| Compound | Method | Remark | Result |
|---|---|---|---|
| interface between a-Ta0.8Y0.2O2.3 and Ga2AsSb | ML-r2SCAN with hybrid band edges | a learned potential made the glass; this method failed a lab check | conduction band discontinuity (Ta0.8Y0.2O2.3 relative to Ga2AsSb) 1.75 eV |
| a-SiO2/Pt interface | ML-r²SCAN | a learned potential made the glass; this method failed a lab check | effective work function (EWF) 5.15 eV |